Values estimated by a neural network for known or invented materials.

According to ML-r²SCAN+rVV10, Na2ZnSnS4(211) (No. 121) (from the bulk band edges) has a VBM depth below vacuum of 5.8 eV.
At the ML-r²SCAN+rVV10 level, a monoclinic indium tantalate (110)/hexagonal molybdenum disulfide (0001) junction, fit 2 (remark: this method failed a lab check) shows a work of separation (WoS) of 0.4 J/m^2.